Approximate values: calculated results with some random noise added.

The approximate HSE06 value of the ΔE for impurity transfer (bulk Si → bulk Si₀.₅Ge₀.₅) for Be in place of Ge or Si at the interface of Si0.5Ge0.5 on Si(111) (1.95×10¹⁴ per cm²) (remark: the alloy is an ordered stand-in) is -0.61 eV.
The approximate r²SCAN functional places the ΔE for solute transfer (bulk GaAs → bulk Al₀.₅Ga₀.₅As) for Zn in place of Al or Ga at the interface of Al0.5Ga0.5As on GaAs(001) (1.56×10¹⁴ per cm²) at 0.1 eV.
For reference, the approximate HSE06 ΔE for impurity transfer (bulk Si → bulk Si₀.₅Ge₀.₅) for the Na interstitial at the interface between Si₀.₅Ge₀.₅ and the Si(110) substrate (1.19·10¹⁴ at./cm²) (remark: the alloy is an ordered stand-in) is about -0.3 eV.
In approximate HSE06, the ΔE for solute transfer (bulk GaAs → bulk Al₀.₂₅Ga₀.₇₅As) associated with the Be-on-Al or Be-on-Ga substitutional defect at the interface of Al₀.₂₅Ga₀.₇₅As on (001) GaAs (1.56·10¹⁴ at./cm²) is about 0.13 eV.
The approximate HSE06 number for the ΔE for solute transfer (bulk GaAs → bulk In₀.₂₅Ga₀.₇₅As) of C in place of As at the interface of In0.25Ga0.75As on GaAs(001) (1.56×10¹⁴ per cm²) is about -0.2 eV.
In approximate HSE06, the ΔE for solute transfer (bulk GaN → bulk Al₀.₂₅Ga₀.₇₅N) associated with Cu as an interstitial at the interface of Al0.25Ga0.75N on GaN(0001) (2.85×10¹⁴ per cm²) is about 0.04 eV.
For the transfer energy from bulk Si to bulk Ge for interstitial O at the Ge/Si(110) interface (1.59·10¹⁴ at./cm²), the approximate r²SCAN value is about 1.6 eV.
The approximate r²SCAN number for the ΔE for solute transfer (bulk GaN → bulk Al₀.₂₅Ga₀.₇₅N) of Al₀.₂₅Ga₀.₇₅N on GaN(0001) with H incorporated interstitially at the interface (2.85·10¹⁴ at./cm²) is about -0.05 eV.
Density functional theory with approximate r²SCAN puts the ΔE for solute transfer (bulk GaAs → bulk AlAs) for interfacial As-site Se in the AlAs/GaAs(001) heterostructure (1.56·10¹⁴ at./cm²) at about -0.10 eV.
Here the ΔE for solute transfer (bulk In₀.₅Ga₀.₅P → bulk In₀.₅Al₀.₅P) for Sc substituting for Al, Ga or In at the In₀.₅Al₀.₅P/In₀.₅Ga₀.₅P(001) interface (1.55·10¹⁴ at./cm²) is given by approximate HSE06 as 0.1 eV.
Property: ΔE for impurity transfer (bulk Ge → bulk Si₀.₅Ge₀.₅); system: the Si₀.₅Ge₀.₅/Ge(001) heterojunction with an interfacial Ge or Si atom replaced by Sn (1.55·10¹⁴ at./cm²) (remark: the alloy is an ordered stand-in); approximate r²SCAN value: 0.05 eV.
This section concerns phosphorus substituted for germanium or silicon at the interface of Si₀.₅Ge₀.₅ grown on Si(001) (1.69·10¹⁴ at./cm²) (remark: the alloy is an ordered stand-in), whose ΔE for impurity transfer (bulk Si → bulk Si₀.₅Ge₀.₅) in approximate r²SCAN is about 0.19 eV.
The short answer is that the approximate HSE06 ΔE for solute transfer (bulk GaAs → bulk In₀.₅Ga₀.₅P) for the Fe-on-Ga or Fe-on-In substitutional defect at the interface of In₀.₅Ga₀.₅P on (001) GaAs (1.56·10¹⁴ at./cm²) is -0.19 eV.
The predicted partitioning energy (bulk Ge minus bulk Si₀.₂₅Ge₀.₇₅) for Sn in place of Ge or Si at the interface of Ge on Si0.25Ge0.75(001) (1.59×10¹⁴ per cm²) (remark: the alloy is an ordered stand-in), using approximate HSE06, is -0.1 eV.
